Compound & Symmetry & Theory & Electron effective mass m* [m_0] \\
\hline
Ce6H6NO6P & P21, No. 4 & ML-r²SCAN+rVV10 & 26.1 \\